Estimates, from a fitted model

# ML-estimated Debye temperature [kelvin]
Na2AuF: 240
Be2Os2S7: 326
YAlFe: 348
CeV2P20: 416
Sc5Co2Ge4: 418
Lu0.66Sc0.34MnSi: 368
Cr3CoSbAu: 291
Hf0.52Nb0.48: 162
Bi3Ru: 135
Ti0.16Be0.84: 934
LaCu3Ru4N12: 469
FeGe4Sb4: 279
Ti0.8Ni2Sn2.2: 321
Ru0.15Al0.85: 466
Pt6N3O2: 252
Sb0.3Bi0.7 [No. 166]: 139
LuNiP: 336
FeRhC2: 498
Sr0.7388Ca0.2462Ba0.007VO2.91 [No. 221]: 592
Mn0.7Co0.3Sb2Se4: 168
Co3As2: 345
Gd4Tl2Ge4O17: 339
TbZrNi0.8Ir0.2: 219
LaCo2Al9: 482
Cr5SiB2: 697
SrAg2SnSe4: 164
SmFe4Hf12: 232
EuFePO: 336
Y2NiSi8 [P4/mmm]: 487
CrHfNbVZr: 259
Re0.99W0.01SSe: 309
Er3Bi5O12 [No. 230]: 291